formula  space group  functional  formation energy per atom [eV per atom]
hafnium tantalum niobium silicide HfTa2Nb5Si6  Cmcm  ML-DFT-r2SCAN  -0.72
La3Be6In4Pd3O17  R-3c  ML-DFT-r2SCAN  -2.42
K2MgSn2S6  C2/m  ML-r²SCAN+rVV10  -1.08
yttrium gadolinium indium oxide YGd15In32O72  P3  ML-DFT-r2SCAN  -2.47
SrNi2P2Cu  I4/mmm  ML-DFT-r2SCAN  -0.71
La6Hf3TeW2O24  Cm  ML-DFT-r2SCAN  -3.23
La-Rh-In-Al compound La3RhIn2Al3  P-62m  ML-DFT-r2SCAN  -0.68
Hf8Si11  Imm2  ML-DFT-PBEsol  -0.70
Sc-Cu-Cr compound ScCu2Cr  Fm-3m  ML-DFT (LDA)  0.06
C14H10O5  C2/c  ML-r²SCAN+rVV10  -0.29
PuSb2O6  P42/mnm  ML-DFT-r2SCAN  -2.01
Te2Pt2Sn  Immm  ML-DFT-r2SCAN  -0.31